Surrogate-model predictions

Task: estimate the ML-predicted r²SCAN+rVV10 result for the Pd(001)/La-terminated X1 oxyorthosilicate-type La₂SiO₅(010) interface (remark: this method failed a lab check: a work of adhesion's change between two substrates).
Answer: work of separation 1.11 J/m²

Task: estimate the ML-predicted r²SCAN+rVV10 result for a Sr(101̄1)/V(100) stack.
Answer: work of separation 1.4 J/m²

Task: estimate the ML-predicted r²SCAN+rVV10 result for a ZrRh₃(100)/RbAgO(110) stack (remark: this method failed a lab check: work of separation).
Answer: work of separation 1.49 J/m²

Q: What does ML-predicted r²SCAN+rVV10 give for CuZn(110) on LiF(110) (rock salt structure) (remark: this method failed a lab check: a work of adhesion's change between two substrates)?
A: The work of separation is 0.55 J/m².

Q: What does ML-predicted r²SCAN+rVV10 give for a HoHg(100)/LaRh(001) stack?
A: The work of separation is 2.42 J/m².

Task: estimate the ML-predicted r²SCAN+rVV10 result for a VRh₃(100)/AlTi₄N₃(0001) stack.
Answer: work of separation 5.89 J/m²

Task: estimate the ML-predicted r²SCAN+rVV10 result for a V₆C₅(0001)/MgTiO₃(0001) stack (remark: this method failed a lab check: work of separation).
Answer: work of separation 0.84 J/m²

Q: What does ML-predicted r²SCAN+rVV10 give for a Ti₂Se(100)/Ta₃Al₂C(100) stack?
A: The work of separation is 3.57 J/m².

Task: estimate the ML-predicted r²SCAN+rVV10 result for the Au(111)/BaO-terminated cubic perovskite-type BaTiO₃(001) interface (remark: this method failed a lab check: a work of adhesion's change between two substrates).
Answer: work of separation 0.76 J/m²

Task: estimate the ML-predicted r²SCAN+rVV10 result for an Er(0001)/CaMg₂N₂(0001) stack (remark: this method failed a lab check: work of separation).
Answer: work of separation 1.8 J/m²

Q: What does ML-predicted r²SCAN+rVV10 give for a ScSe(100)/In(101) stack?
A: The work of separation is 0.87 J/m².

Task: estimate the ML-predicted r²SCAN+rVV10 result for a DyH₂(111)/Ir₄Si₅(101̄) stack.
Answer: work of separation 2.51 J/m²

Task: estimate the ML-predicted r²SCAN+rVV10 result for a ZnGa₂O₄(100)/Ba₂MgWO₆(100) stack.
Answer: work of separation 1.84 J/m²

Task: estimate the ML-predicted r²SCAN+rVV10 result for I4/mmm KAgO(110) on R3m Sb2TeSe2(0001).
Answer: work of separation 0.34 J/m²

Task: estimate the ML-predicted r²SCAN+rVV10 result for a CaZrO₃(010)/CaF₂(110) stack.
Answer: work of separation 1.23 J/m²

Q: What does ML-predicted r²SCAN+rVV10 give for Pm-3m ZrRh3(111) on Fm-3m Ag(111)?
A: The work of separation is 3.27 J/m².

Task: estimate the ML-predicted r²SCAN+rVV10 result for P63/mmc Nb4AlC3(0001) on C2/m Nb6C5(11-1).
Answer: work of separation 3.94 J/m²

Q: What does ML-predicted r²SCAN+rVV10 give for an Ag(110)/TiAl(110) stack?
A: The work of separation is 2.45 J/m².

Task: estimate the ML-predicted r²SCAN+rVV10 result for a NbRu(101)/AlSb(100) stack (remark: this method failed a lab check: work of separation).
Answer: work of separation 2.57 J/m²

Task: estimate the ML-predicted r²SCAN+rVV10 result for Pm-3m HoTl(111) on P-31c Ti3O(0001).
Answer: work of separation 3.07 J/m²

Q: What does ML-predicted r²SCAN+rVV10 give for a MnTe(0001)/GaS(0001) stack?
A: The work of separation is 0.17 J/m².

Q: What does ML-predicted r²SCAN+rVV10 give for a LaMg(100)/YCu₅(101̄0) stack?
A: The work of separation is 2.33 J/m².

Q: What does ML-predicted r²SCAN+rVV10 give for a MgB₂(101̄1)/HfMo₂(110) stack?
A: The work of separation is 4.01 J/m².

Q: What does ML-predicted r²SCAN+rVV10 give for I41md NbAs(103) on Pnma ZrGe(001)?
A: The work of separation is 1.93 J/m².